According to ML-LDA, Bi2TaTi (110) (P4bm) has an E_vac − EF of 4.33 eV.
According to ML-r²SCAN+U, Bi and Cu on each other's sites in Bi2Cu4O9 (Pbam) (charge: 0) has an antisite pair formation energy (nearby sites) of 1.80 eV.
According to ML-r²SCAN, NbMgF6 (C2/m) has a compression modulus of 29.5 GPa.
At the ML-r²SCAN+rVV10 level, a K(110)/4H SiC(0001)A stack (remark: this method failed a lab check) shows an ideal work of separation (W_sep) of 1.26 J m-2.
According to ML-r²SCAN, LiAg2Sn (Fm-3m) has a compression modulus of 69 GPa.
According to ML-HSE06 + SOC, the Si0.625Ge0.34375Sn0.03125/Si1−xGex (x = 0.8125) interface on Si(001) (remark: this method failed a lab check) has a VBO (Si0.625Ge0.34375Sn0.03125 − Si0.1875Ge0.8125) of -0.38 eV.
According to ML-r²SCAN, ZnS(001) covered by IrSn has an interfacial energy σ of 1.05 J m-2.
According to ML-r²SCAN, Pt4PdFeMg2 (Cmmm) has a plasma frequency ωp of 4.74 eV.
At the ML-r²SCAN level, AlK3Se3 (P2_1/c) shows an optical dielectric constant calculated with r2SCAN of 3.57.
According to ML-r²SCAN+rVV10 with HSE06 band edges, a N-on-S substitution in GeS2 (P4_2/nmc) (in the growth that favours it most) (remark: further charges may be stable) has a formation energy for EF in the middle of the band gap of 2.56 eV.
According to ML-r²SCAN, Ca2TlCs2Cl7 (I4/mmm) has an optical dielectric constant calculated with r2SCAN of 2.77.
At the ML-r²SCAN level, Ge(110) covered by TiPt8 shows an interfacial energy σ of -0.40 J m-2.
At the ML-r²SCAN level, La and Yb on each other's sites in SrLa6Yb23Mn4P3 (R-3m) (charge: 0) shows an antisite pair formation energy (nearby sites) of 0.01 eV.
According to ML-r²SCAN with HSE06 band edges, Bi vacancy in Na2BiScS4 (P2/m) (in the growth that favours it most) (remark: further charges may be stable) has a formation energy for EF in the middle of the band gap of 0.45 eV.
At the ML-r²SCAN level, Al2MgSi10O24 (P1) shows an optical dielectric constant calculated with r2SCAN of 2.15.
At the ML-r²SCAN level, CdV in contact with a-HfO2, with 2 interfacial O atoms per nm² (remark: a learned potential made the glass) shows an unrelaxed work of separation of 1.98 J m-2.
According to ML-r²SCAN, crystalline Nb3MoC4 on amorphous HfSiO4 (remark: a learned potential made the glass) has an unrelaxed work of separation of 0.95 J m-2.
According to ML-HSE06 + SOC, the ZnxMg1−xTe (x = 0.1875)/CdxMg1−xTe (x = 0.75) interface on Hg0.4375Cd0.5625Te(001) (remark: this method failed a lab check) has a VBO (Zn0.1875Mg0.8125Te − Cd0.75Mg0.25Te) of -0.33 eV.
At the ML-r²SCAN level, a neutral O vacancy in GaInO3 (R3c) (O-rich) shows a defect formation energy of 4.54 eV.
At the ML-r²SCAN+rVV10 level, C13H11N (10-1) (P2_1) shows a surface energy σ of 0.10 J m-2.
According to ML-r²SCAN+rVV10 with HSE06 band edges, a film of MnGa(110) on tetragonal HgF2(100), fit 2 (remark: this method failed a lab check) has an Ec − EF at the interface of -0.03 eV.
At the ML-r²SCAN level, NbTe2 on AlN(000-1) shows an interfacial energy σ of 1.93 J m-2.
According to ML-r²SCAN+rVV10 with HSE06 band edges, a film of SrHg(110) on AgGaSe2(101) (remark: this method failed a lab check) has an Ec − EF at the interface of 0.08 eV.
At the ML-r²SCAN+rVV10 level, ordered RbNdSe1.5S0.5 (R-3m) shows an enthalpy of formation of -2.06 eV/atom.